Machine-learning estimates, not calculations

formula & symmetry & case & functional & result \\
\hline
silicon & - & vacancy-assisted Ta on Si sites (with V_Si), q = 0 & estimated HSE06 & migration barrier 2.37 eV \\
wurtzite GaN & P63mc & 1NN complex of a single Ag atom replacing Ga with the C_N substitutional defect & ML-HSE06 & binding energy for E_F pinned at mid-gap 0.19 eV \\
α-Al2O3 & - & Mg on Al's site next to interstitial Cr & surrogate HSE06 & energy lowering upon pairing, Mg_Al(-1) + Cr_i(+3) → Mg_Al–Cr_i(+2) 1.67 eV \\
monoclinic ZrO2 & P21/c & substitutional Mg on the Zr site paired with the Fe_Zr substitutional defect at nearest-neighbour distance & ML-HSE06 & binding energy (attraction positive) for Fe_Zr(-1) + Mg_Zr(0) → Fe_Zr–Mg_Zr(-1) 0.67 eV \\
ZnSe & - & C_int with charge -1, zinc-blende & ML-predicted r2SCAN & hopping barrier for long-range diffusion 0.86 eV \\
In0.5Ga0.5As, with In and Ga in alternate (001) planes (the real alloy is mostly random) & - & N_As-Be_i complex & estimated HSE06 & binding energy of the neutral pair 0.8 eV \\
monoclinic HfO2 & - & nearest-neighbour pair of N at a site normally held by O and As substituting for Hf & estimated HSE06 & complex binding energy, As_Hf(+1) + N_O(+3) → As_Hf–N_O(+4) 1.12 eV \\
alpha-quartz SiO2 & - & complex of a Be atom occupying a Si site and a K atom at an interstitial site & ML-estimated HSE06 & association energy for Be_Si(-2) + K_i(+1) → Be_Si–K_i(-1) 2.84 eV \\